Machine-learning estimates for possibly hypothetical materials (not calculations).

[ML-r²SCAN] ScAgO2 (01-12) surface (space group R-3m): r2SCAN-calculated adsorption energy E_ads for CO = -0.4 eV
[ML-RPBE] LiBa2N (001) surface (space group P4_2/nmc): RPBE-calculated nitrogen adsorption energy ΔE_N* = -0.2 eV
[ML-r²SCAN] Hf2Te12Pt9Se2 (space group P4mm), (113) surface: r2SCAN-calculated adsorption energy E_ads for CO = -1.4 eV
[ML-RPBE] MnZn2O4 (space group Fd-3m), (100) surface: RPBE-calculated nitrogen adsorption energy ΔE_N* = 2.2 eV
[an ML model of the study of adsorption in HSE06+D4 (starting from r²SCAN's structures)] Ti5GaAl2 (112) surface (space group I4/mmm): HSE06-D4 adsorption energy of COOH = -3.2 eV
[an ML model of the study of adsorption in HSE06+D4 (starting from r²SCAN's structures)] β-mercury peroxide (100) surface: HSE06-D4 adsorption energy of OH = 1.9 eV
[ML-RPBE] LuAP (LuAlO3) (space group P6_3/mmc), (11-20)-oriented surface: RPBE-calculated carbon adsorption energy ΔE_C* = 4.6 eV
[an ML model of the study of adsorption in HSE06+D4 (starting from r²SCAN's structures)] ScRhSn2 (210) surface (space group Pnma): ΔE_H* (HSE06+D4) = -0.5 eV